Estimates for ideal, clean interfaces

RbLuO₂(0001) [R3̄m]/CsCuO(110) [Cmcm] interface by ML-r2SCAN+rVV10 => work of separation W_sep 0.54 J/m^2
Ti₂O(0001) [P3̄m1]/TaP(101) [I4₁md] interface by ML-r2SCAN+rVV10 => work of separation W_sep 4.64 J/m^2
LiAlGe(110) [F4̄3m]/LaSb₅O₁₂(101̄4) [R3̄m] interface by ML-r2SCAN+rVV10 => work of separation W_sep 1.7 J/m^2
LaRhO₃(100) [Pnma]/NdScO₃(100) [Pnma] interface by ML-r2SCAN+rVV10 => work of separation W_sep 3.17 J/m^2
YGa₂(101̄1) [P6/mmm]/CuAu₃(110) [Pm3̄m] interface by ML-r2SCAN+rVV10 => work of separation W_sep 2.71 J/m^2
ThRh₃(110) [Pm3̄m]/Rh₂S₃(001) [Pbcn] interface by ML-r2SCAN+rVV10 (remark: this method failed a lab check: work of separation) => work of separation W_sep 3.27 J/m^2
YB₆(111) [Pm3̄m]/Zr₃AlN(001) [Cmcm] interface by ML-r2SCAN+rVV10 => work of separation W_sep 2.49 J/m^2
YH₂(110) [Fm3̄m]/K₃As(101̄0) [P6₃/mmc] interface by ML-r2SCAN+rVV10 (remark: this method failed a lab check: work of separation) => work of separation W_sep 0.88 J/m^2
Na(100) [Im3̄m]/Ga(111) [Cmce] interface by ML-r2SCAN+rVV10 => work of separation W_sep 1.18 J/m^2
TiW(111) [Fd3̄m] [bcc (111)]/Sn(110) [I4₁/amd] interface by ML-r2SCAN+rVV10 => work of separation W_sep 3.17 J/m^2
P21/m HfTe3(001) on Fm-3m Pt(100) by ML-r2SCAN+rVV10 => work of separation W_sep 1.89 J/m^2
FeAl₆(001) [Cmcm]/Ag₂F(011̄1) [P3̄m1] interface by ML-r2SCAN+rVV10 => work of separation W_sep 2.28 J/m^2
R-3m RbTmS2(10-14) on R-3m Sr2NI(10-14) by ML-r2SCAN+rVV10 => work of separation W_sep 1.06 J/m^2
Ga₇Te₁₀(011̄2) [R32]/Cu₂O(110) [Pn3̄m] interface by ML-r2SCAN+rVV10 => work of separation W_sep 1.06 J/m^2
TaC(100) [Fm3̄m]/LaH₂(110) [Fm3̄m] interface by ML-r2SCAN+rVV10 => work of separation W_sep 1.43 J/m^2
Nb₂Se(001) [C2/m]/CaMg₂As₂(101̄1) [P3̄m1] interface by ML-r2SCAN+rVV10 (remark: this method failed a lab check: work of separation) => work of separation W_sep 0.77 J/m^2
Pd₅B₂(100) [C2/c]/Ag(100) [Fm3̄m] interface by ML-r2SCAN+rVV10 => work of separation W_sep 2.48 J/m^2
Ta₂C(0001) (anti-CdI2 type)/Fe(110) interface by ML-r2SCAN+rVV10 (remark: this method has passed no lab check, and failed one on pairs that react) => work of separation W_sep 5.47 J/m^2
Gd₂BiO₂(103) [I4/mmm]/ThIr₅(101̄0) [P6/mmm] interface by ML-r2SCAN+rVV10 => work of separation W_sep 2.34 J/m^2
YRh₂(100) [Fd3̄m]/Y₂C(101̄4) [R3̄m] interface by ML-r2SCAN+rVV10 => work of separation W_sep 2.96 J/m^2
ZrN(100) [Fm3̄m]/Pd₃B(001) [Pnma] interface by ML-r2SCAN+rVV10 => work of separation W_sep 2.61 J/m^2
Ta₂O₅(110) [C2/c]/MgBr₂(0001) [P3̄m1] interface by ML-r2SCAN+rVV10 => work of separation W_sep 0.29 J/m^2
Rb₂O(110) [Fm3̄m]/BeO₂H₂(001) [P2₁2₁2₁] interface by ML-r2SCAN+rVV10 => work of separation W_sep 1.33 J/m^2
PtCoO₂(011̄2) [R3̄m]/V₃B₂(110) [P4/mbm] interface by ML-r2SCAN+rVV10 => work of separation W_sep 4.64 J/m^2